Q: What does ML-r2SCAN and HSE06 give for Cd$_{8}$RhAl$_{2}$O$_{14}$ (space group Pm)?
A: The electronic polarizability volume is 41 Å³ per formula unit.

Q: What does ML-HSE give for Mg2InSbN4 (space group Pmn21)?
A: The electronic polarizability volume is 15 Å³ per formula unit.

Q: What does ML-r2SCAN+U and HSE06 give for MnIn$_{2}$WO$_{8}$ (space group Cmmm)?
A: The electronic polarizability volume is 20 Å³ per formula unit.

Task: estimate the ML-r²SCAN result for Cs$_{3}$AlGe$_{2}$O$_{7}$ (space group C2/c).
Answer: electronic polarizability volume 22 Å³ per formula unit

Q: What does ML-HSE give for GeVF4 (space group Pmn21)?
A: The electronic polarizability volume is 8 Å³ per formula unit.

Q: What does ML-HSE give for Tl$_{6}$SeI$_{4}$ (space group P4/mnc)?
A: The electronic polarizability volume is 64 Å³ per formula unit.

Q: What does ML-r2SCAN and r2SCAN+rVV10 give for SrAg$_{2}$Se$_{2}$ (space group P$\bar{3}$m1)?
A: The electronic polarizability volume is 20 Å³ per formula unit.

Q: What does ML-HSE give for YAlSeS2 (space group Pnma)?
A: The electronic polarizability volume is 17 Å³ per formula unit.

Task: estimate the ML-HSE result for Ba$_{2}$HgTe$_{3}$ (space group P$\bar{3}$m1).
Answer: electronic polarizability volume 38 Å³ per formula unit

Task: estimate the ML-r²SCAN result for Ba10YBi9O30 (space group P-1).
Answer: electronic polarizability volume 79 Å³ per formula unit

Task: estimate the ML-HSE result for AgGa2N2H4Cl (space group P-1).
Answer: electronic polarizability volume 14 Å³ per formula unit

Task: estimate the ML-r²SCAN result for Mg$_{3}$SeTe$_{2}$ (space group Imm2).
Answer: electronic polarizability volume 25 Å³ per formula unit

Task: estimate the ML-r²SCAN result for NaSmS$_{2}$ (space group R$\bar{3}$m).
Answer: electronic polarizability volume 13 Å³ per formula unit

Q: What does ML-HSE give for K2SbF5 (space group P21/c)?
A: The electronic polarizability volume is 9 Å³ per formula unit.

Q: What does ML-HSE give for ZrHg$_{2}$Cl$_{2}$O$_{4}$ (space group P1)?
A: The electronic polarizability volume is 20 Å³ per formula unit.

Q: What does ML-HSE give for Sr$_{2}$ZrSn$_{2}$O$_{8}$ (space group C2/m)?
A: The electronic polarizability volume is 21 Å³ per formula unit.

Q: What does ML-r²SCAN give for Na$_{8}$N$_{2}$Te (space group I4$_{1}$md)?
A: The electronic polarizability volume is 27 Å³ per formula unit.

Q: What does ML-r2SCAN and r2SCAN+rVV10 give for Cs$_{2}$TiSe$_{4}$ (space group C2/m)?
A: The electronic polarizability volume is 32 Å³ per formula unit.

Task: estimate the ML-r2SCAN and r2SCAN+rVV10 result for CsHgSb (space group C2/m).
Answer: electronic polarizability volume 21 Å³ per formula unit

Q: What does ML-r2SCAN and r2SCAN+rVV10 give for CoGeSe$_{3}$ (space group C2/m)?
A: The electronic polarizability volume is 20 Å³ per formula unit.

Task: estimate the ML-HSE result for MgGa$_{2}$S$_{4}$ (space group P$\bar{4}$2m).
Answer: electronic polarizability volume 20 Å³ per formula unit

Q: What does ML-r2SCAN and HSE06 give for Ra$_{3}$GaSbO$_{7}$ (space group I4mm)?
A: The electronic polarizability volume is 23 Å³ per formula unit.

Q: What does ML-HSE give for B$_{4}$As$_{3}$P (space group Pmn2$_{1}$)?
A: The electronic polarizability volume is 17 Å³ per formula unit.

Q: What does ML-HSE give for KCaHF2 (space group Pnma)?
A: The electronic polarizability volume is 5.5 Å³ per formula unit.

Task: estimate the ML-r²SCAN result for CsGe (space group I2$_{1}$2$_{1}$2$_{1}$).
Answer: electronic polarizability volume 16 Å³ per formula unit

Task: estimate the ML-HSE result for CsBrCl$_{4}$O (space group I4mm).
Answer: electronic polarizability volume 22 Å³ per formula unit

Q: What does ML-r²SCAN give for Mg$_{3}$Al$_{2}$P$_{4}$ (space group C2/c)?
A: The electronic polarizability volume is 30 Å³ per formula unit.

Q: What does ML-r2SCAN and r2SCAN+rVV10 give for HoSiTe$_{3}$ (space group P$\bar{3}$1m)?
A: The electronic polarizability volume is 28 Å³ per formula unit.

Task: estimate the ML-r2SCAN+U and HSE06 result for Al$_{9}$FeO$_{12}$(BO$_{3}$)$_{2}$ (space group P1).
Answer: electronic polarizability volume 28 Å³ per formula unit

Task: estimate the ML-r²SCAN result for HgZnTe$_{2}$ (space group R$\bar{3}$m).
Answer: electronic polarizability volume 19 Å³ per formula unit

Task: estimate the ML-r²SCAN result for CdZnV2O7 (space group P21/c).
Answer: electronic polarizability volume 17 Å³ per formula unit